Estimates, from a fitted model

# ML-estimated coefficient of thermal expansion [10⁻⁶ K⁻¹]; ML-estimated bulk modulus [GPa]; ML-estimated shear modulus [GPa]; ML-estimated thermal conductivity [W/(m K)]
Ni0.7Cu0.3Al2O4 is 7.3, 204, 89, 6.9
ZnW2Se5 is 9.6, 65, 33.2, 3.3
C3CrN4 is 13.9, 41.3, 23.9, 10
Ga4GeC4 is 8.5, 131, 86, 7.9
V2TeO6 is 11.4, 77, 44.9, 1.9
V2O2.96N0.04 is 14.2, 189, 83, 5.8
Ti3Si0.62Ge0.38C2 is 9.3, 174, 135, 33
Sc0.93Yb0.07BO3 is 3.8, 168, 75, 14
Mn0.97Mg0.02Sr0.0005Ba0.0095SiO3 is 9.8, 103, 54, 2.7
Hg0.95Ba1.75Sr0.25PbO4.007 is 12.9, 59, 25.2, 0.9
Eu2RuMgO6 is 8.7, 163, 70, 4.1
Sr2Ni2As2Te2O13 is 12.4, 64, 36.2, 1.6
Pb0.87Ca0.001CO3.129 is 23.8, 62, 23.4, 1.1
monoclinic RbSc(WO4)2 (C2/c, No. 15) is 9.7, 57, 27.1, 2.5
AsNO is 11.9, 39.4, 27.7, 12
Hg0.46Mg0.54Se is 4.3, 48.1, 15.3, 1.1
Ti4Si3C is 9.3, 159, 114, 26
Sm3Fe5O12 is 8.2, 157, 70, 4.8
Ho8.2Al4.8Ru is 12.3, 67, 37.0, 1.7
rhombohedral Re0.26Mo0.74B2 (R-3m, No. 166) is 5.4, 312, 217, 42
TmHS2 is 12.2, 50, 24.2, 3.1
Pt(WO4)2 is 7.2, 82, 48.8, 5.7
zinc chromate(VI) is 10.3, 77, 38.0, 3.5
Dy0.05Ho0.95BO3 is 6.3, 167, 76, 3.9